Learned estimates of DFT results for possibly hypothetical materials.

CaLa<sub>2</sub>MgNi (space group I4/mmm) by ML-DFT (r2SCAN) -> interband ε2 (0.75 eV) 45.2
Dy<sub>2</sub>In<sub>3</sub>Pd<sub>2</sub>Au<sub>2</sub> (space group Pmn2<sub>1</sub>) by ML-DFT (r2SCAN) -> interband ε2 (0.75 eV) 43.5
Ti2V3Si4 (space group P21/c) by ML-DFT (r2SCAN) -> interband ε2 (0.75 eV) 49.9
Nb<sub>5</sub>Ru<sub>6</sub>Pd (space group Cmmm) by ML-DFT (r2SCAN) -> interband ε2 (0.75 eV) 51.1
Sc<sub>5</sub>HfGa<sub>3</sub> (space group R-3m) by ML-DFT (r2SCAN) -> interband ε2 (0.75 eV) 33.9
Al2V10Ga3Sb5 (space group P4mm) by ML-DFT (r2SCAN) -> interband ε2 (0.75 eV) 30.7
Sr<sub>2</sub>Ru<sub>3</sub>ZnSi<sub>4</sub> (space group P-4m2) by ML-DFT (r2SCAN) -> interband ε2 (0.75 eV) 43.0
Eu2Ag6Ge (space group Fm-3m) by ML-DFT (r2SCAN) -> interband ε2 (0.75 eV) 50.2